crystal	symmetry	theory	result
CsSbTeO6	Imma, orthorhombic	ML-HSE06, on the structure from r2SCAN	electronic contribution to the relative permittivity at the HSE06 level 3.56
Bi2NiO5	C2/c, monoclinic	ML-DFT-HSE06	high-frequency relative permittivity 7.40
Na3VOS3	Cmc21, orthorhombic	ML-DFT-r2SCAN	high-frequency relative permittivity 3.82
NaLi2Sb	Fm-3m, cubic	ML-DFT-HSE06	high-frequency relative permittivity 7.83
GeTa(PO4)3	R3c, rhombohedral	ML-DFT-r2SCAN	high-frequency relative permittivity 2.89
LaAlO3 (lanthanum aluminium oxide)	Cmcm, orthorhombic	ML-DFT-HSE06	high-frequency relative permittivity 3.22
CaGaSi4O3N5	Cmc21, orthorhombic	ML-DFT-HSE06	high-frequency relative permittivity 3.38
ErTaAsO6	C2, monoclinic	ML-DFT-r2SCAN	high-frequency dielectric constant ε∞ (r2SCAN) 4.37
SrMn(SeO3)2	R-3, rhombohedral	ML-DFT-HSE06	high-frequency relative permittivity 3.08
V5Zn2AuO12	C2/c	ML-DFT-r2SCAN	high-frequency dielectric constant ε∞ (r2SCAN) 6.92
SrScRhO4	Pnma, orthorhombic	ML-DFT-HSE06	high-frequency relative permittivity 5.03
CaTe (calcium monotelluride)	P3m1, trigonal	ML-DFT-r2SCAN	high-frequency relative permittivity 4.86
TlAlO3	Pna21, orthorhombic	ML-DFT-HSE06	high-frequency relative permittivity 4.27
Ca6Dy4As6S3	C2/m, monoclinic	ML-DFT-r2SCAN	high-frequency dielectric constant ε∞ (r2SCAN) 8.9
Sn3MoO6	P-1, triclinic	ML-DFT-HSE06	high-frequency relative permittivity 5.85
CaTiO3 (calcium titanium trioxide)	P63/mmc, hexagonal	ML-DFT-HSE06	high-frequency relative permittivity 4.54
Ba(IO3)2	Pa-3	ML-DFT-r2SCAN	high-frequency dielectric constant ε∞ (r2SCAN) 3.34
Cs2K6TaNbO13	P3221	ML-DFT-HSE06	high-frequency relative permittivity 2.54
In2TeSe5	P31	ML-DFT-HSE06	high-frequency relative permittivity 8.1
Al2IF5	Cmmm, orthorhombic	ML-DFT-r2SCAN	high-frequency dielectric constant ε∞ (r2SCAN) 2.47
SrCaMn4F20	C2, monoclinic	ML-DFT-HSE06	high-frequency relative permittivity 2.36
LiZn2GaSe4	I-42m, tetragonal	ML-DFT-r2SCAN	high-frequency dielectric constant ε∞ (r2SCAN) 5.87
Ba2GeSiP4	Fddd, orthorhombic	ML-DFT-r2SCAN	high-frequency dielectric constant ε∞ (r2SCAN) 8.4
AgHg2InS4	Pmn21, orthorhombic	ML-DFT-r2SCAN	high-frequency dielectric constant ε∞ (r2SCAN) 8.1